B14Hf7NTi3Y14 [#164]; ML-r2SCAN meta-GGA; plasma energy in r2SCAN: 1.82 eV
Cu2PSe3 [#44]; ML-r2SCAN meta-GGA; plasma frequency: 2.74 eV
O9SbSr3Tl2 [#164]; ML-r2SCAN meta-GGA; plasma frequency: 1.64 eV
Rb-In-Ga compound RbIn6Ga [#166]; ML-r2SCAN meta-GGA; plasma frequency: 3.96 eV
Co7HfNi9Rh6Zn [#44]; ML-r2SCAN meta-GGA; plasma frequency: 3.62 eV
Sr-Mg-Sc-Ag compound SrMgSc4Ag2 [#71]; ML-r2SCAN meta-GGA; plasma frequency: 2.49 eV
Co16Si15As [P1]; ML-r2SCAN meta-GGA; plasma frequency: 1.96 eV
Y-Au compound YAu4 [#139]; ML-r2SCAN meta-GGA; plasma frequency: 5.47 eV